A fitted model's guesses for possibly hypothetical materials.

We ran ML-r2SCAN on a learned potential's paths on C vacancy hopping in C12H15ClO3 [P-1, triclinic] (ion charge: 2, path: the easiest) and found that its E_mig is 0.96 eV.
When S migration by the vacancy mechanism in Ti3SnS8 [P2] (charge: -2, path: the easiest) is calculated with ML-HSE06 on a learned potential's paths, the E_mig is 1.02 eV.
When As vacancy hopping in As2 Mo1 P12 Sn3 [C2/m, monoclinic] (path: the easiest) is calculated with ML-r2SCAN on a learned potential's paths, the E_mig is 1.30 eV.
When Cd migration by the vacancy mechanism in CdBe3S4 [R3m] (charge: 2, path: the easiest) is calculated with ML-r2SCAN on a learned potential's paths, the E_mig is 0.81 eV.
We ran ML-HSE06 on a learned potential's paths on Al diffusing interstitially in Al1 As2 Cs2 Li1 [P-4m2, tetragonal] (ion charge: 2, path: the easiest) and found that its E_mig is 0.65 eV.
We ran ML-HSE06 on a learned potential's paths on S diffusing interstitially in In2 Pt1 S9 Sb1 V1 [P-1, triclinic] (path: the easiest) and found that its E_mig is 0.75 eV.
We ran ML-HSE06 on a learned potential's paths on In diffusing interstitially in As2 Ga1 In1 [P-4m2, tetragonal] (ion charge: 3, path: the easiest) and found that its E_mig is 0.77 eV.
When Ho vacancy hopping in Co3 Ge5 Ho2 [C2/c, monoclinic] (path: the easiest) is calculated with ML-r2SCAN on a learned potential's paths, the E_mig is 2.73 eV.
We ran ML-HSE06 on a learned potential's paths on Si diffusing interstitially in Al14 Mg5 P24 Si5 [P1, triclinic] (ion charge: 1, path: the easiest) and found that its E_mig is 1.14 eV.
When Yb vacancy hopping in O7 Sb1 Yb3 [Cmcm, orthorhombic] (ion charge: 3, path: the easiest) is calculated with ML-HSE06 on a learned potential's paths, the E_mig is 2.16 eV.
When H diffusing interstitially in Bi2 F10 H1 Pr1 [P2_1/m, monoclinic] (ion charge: 1, path: the easiest) is calculated with ML-r2SCAN on a learned potential's paths, the E_mig is 0.43 eV.
When Ga diffusing interstitially in Ga9 Sb7 Se9 [P3, trigonal] (ion charge: 1, path: the easiest) is calculated with ML-HSE06 on a learned potential's paths, the E_mig is 0.65 eV.